Estimates for ideal, clean interfaces

{"compound": "P63/mcm Zr5Si3(0001) on Pnma SnSe(100)", "method": "estimated r²SCAN+rVV10", "remark": "this method failed a lab check: work of separation", "work of separation [J/m²]": 2.1}
{"compound": "CdTe(110)/SnTe(110) junction", "method": "estimated r²SCAN+rVV10", "work of separation [J/m²]": 0.6}
{"compound": "Fm-3m Rh2P(111) on Fm-3m LaH2(111)", "method": "estimated r²SCAN+rVV10", "work of separation [J/m²]": 2.9}
{"compound": "Bi2MgO6(101)/InBO3(10-11) junction", "method": "estimated r²SCAN+rVV10", "work of separation [J/m²]": 1.6}
{"compound": "Pm-3m YB6(111) on P-3m1 ZrS2(0001)", "method": "estimated r²SCAN+rVV10", "remark": "this method failed a lab check: work of separation", "work of separation [J/m²]": 0.5}
{"compound": "Pna21 ZnSiN2(010) on Pnma Cd2GeAs4(001)", "method": "estimated r²SCAN+rVV10", "work of separation [J/m²]": 0.9}
{"compound": "InNbO4(010)/MgPdF6(01-12) junction", "method": "estimated r²SCAN+rVV10", "work of separation [J/m²]": 0.8}
{"compound": "P4/mmm NbRu(101) on P42/mnm ZnSb2O6(100)", "method": "estimated r²SCAN+rVV10", "remark": "this method failed a lab check: work of separation", "work of separation [J/m²]": 4.5}
{"compound": "YB12(100)/BiGaO3(001) junction", "method": "estimated r²SCAN+rVV10", "remark": "this method failed a lab check: work of separation", "work of separation [J/m²]": 1.7}
{"compound": "Pd(110)/Ag2GeO3(010) junction", "method": "estimated r²SCAN+rVV10", "remark": "this method failed a lab check: work of separation", "work of separation [J/m²]": 2}
{"compound": "RuO2(110)/KInTe2(211) junction", "method": "estimated r²SCAN+rVV10", "remark": "this method failed a lab check: work of separation", "work of separation [J/m²]": 1}
{"compound": "Fm-3m Pd(110) on Pm-3m ZrRu(110)", "method": "estimated r²SCAN+rVV10", "work of separation [J/m²]": 4.4}
{"compound": "Au(111) on YTaO4(−111) (M′-fergusonite structure)", "method": "estimated r²SCAN+rVV10", "remark": "this method failed a lab check: a work of adhesion's change between two substrates", "work of separation [J/m²]": 0.6}
{"compound": "Ti5Si3(10-10)/B6P(10-11) junction", "method": "estimated r²SCAN+rVV10", "remark": "this method failed a lab check: work of separation", "work of separation [J/m²]": 4.8}
{"compound": "Fm-3m NdSe(100) on P63/mmc Tm(0001)", "method": "estimated r²SCAN+rVV10", "work of separation [J/m²]": 1.7}
{"compound": "Sn(100)/rock salt-structured KBr(110) interface", "method": "estimated r²SCAN+rVV10", "remark": "this method failed a lab check: a work of adhesion's change between two substrates", "work of separation [J/m²]": 0.3}
{"compound": "Rb2Se(110)/YTaO4(001) junction", "method": "estimated r²SCAN+rVV10", "work of separation [J/m²]": 0.7}
{"compound": "hexagonal C(0001)/SrMg2Sb2(10-11) junction", "method": "estimated r²SCAN+rVV10", "remark": "this method failed a lab check: work of separation", "work of separation [J/m²]": 0.2}
{"compound": "FePt(101)/TiSe2(0001) junction", "method": "estimated r²SCAN+rVV10", "work of separation [J/m²]": 1.1}
{"compound": "ZnGa2Se4(001)/Ge(100) junction", "method": "estimated r²SCAN+rVV10", "work of separation [J/m²]": 1.5}
{"compound": "BaZnO2(10-10)/MgBe2N2(10-11) junction", "method": "estimated r²SCAN+rVV10", "work of separation [J/m²]": 1.2}
{"compound": "PtGe2(110)/TiSi2(010) [Fddd] junction", "method": "estimated r²SCAN+rVV10", "work of separation [J/m²]": 2.1}
{"compound": "Fm-3m Ni(111) on P63/mcm Y5Ge3(0001)", "method": "estimated r²SCAN+rVV10", "work of separation [J/m²]": 3}
{"compound": "Ba3As2O8(01-12)/cubic GaN(110) junction", "method": "estimated r²SCAN+rVV10", "work of separation [J/m²]": 1.1}
{"compound": "V3Ge(110)/Zr2InN(10-10) junction", "method": "estimated r²SCAN+rVV10", "work of separation [J/m²]": 2.9}
{"compound": "La(001) on PtSi(111) (MnP structure)", "method": "estimated r²SCAN+rVV10", "remark": "this method has passed no lab check, and failed one on pairs that react", "work of separation [J/m²]": 3.1}
{"compound": "R3m GeTe(11-20) on Fm-3m KF(100)", "method": "estimated r²SCAN+rVV10", "work of separation [J/m²]": 0.2}
{"compound": "NbAs(103)/Ta2Ni(211) junction", "method": "estimated r²SCAN+rVV10", "work of separation [J/m²]": 3.8}
{"compound": "Ca(001)/rock salt-structured TaC(110) interface", "method": "estimated r²SCAN+rVV10", "remark": "this method has passed no lab check, and failed one on pairs that react", "work of separation [J/m²]": 3.1}
{"compound": "PaIr3(100)/CuInO2(01-12) junction", "method": "estimated r²SCAN+rVV10", "remark": "this method failed a lab check: work of separation", "work of separation [J/m²]": 2.3}
{"compound": "Zn(0001) on YPO4(100) (zircon structure)", "method": "estimated r²SCAN+rVV10", "remark": "this method failed a lab check: a work of adhesion's change between two substrates", "work of separation [J/m²]": 0.5}
{"compound": "SnO2(100)/SiS2(010) junction", "method": "estimated r²SCAN+rVV10", "work of separation [J/m²]": 0.2}